# Predictions of a model fitted to DFT for possibly hypothetical materials

At the ML-r2SCAN+rVV10 shifted to the HSE06 gap level, YLuI₂O₂ in C2/c shows a birefringence at 589 nm of 0.120. According to ML-r²SCAN, GdSiCl in P6₃/mmc has a reflectance (633 nm) of 40.5 %. At the ML-r²SCAN level, Sr₆Al₃FeIr₇Rh₃ in P3m1 shows a width of hyperbolic range of 0.000 eV. At the ML-r2SCAN shifted to the HSE06 gap level, Dy2O2(SO4) in I-42m shows a refractive index at 589 nm (across c) of 1.85. At the ML-r²SCAN level, Zr₇O₈N₄ in P1 shows a formation energy with spin-orbit coupling of -3.06 eV/atom. At the ML-r2SCAN+rVV10 with HSE06 band edges level, Fm-3m NiSi2(111) on Fm-3m BaTe(100) (remark: this method failed a lab check) shows a hole barrier of 1.24 eV. At the ML-r²SCAN level, Ra₃Ga₃N₅ in C2/c shows an electronic polarisability of 31.4 Å³ per formula unit. At the ML-r2SCAN+U level, Tl2VO4 in C2/m (at 300 K) shows a frequency below which heat is carried (90%) of 303 cm-1. At the ML-r2SCAN+rVV10 level, a PbTe (110)/Rb₂PtCl₆ (111) junction shows an interface dipole of -0.14 eV. According to ML-r²SCAN, Y2Ag7Mn in P-4m2 has a density of 8.04 g/cm³. According to ML-r²SCAN, CeScO₂Te in P4mm has a distance to the next valence band of its spin of 1.507 eV. At the ML-r2SCAN+rVV10 level, La₃NiGaS₇ in P6₃ shows a distance to the next valence band of 0.000 eV.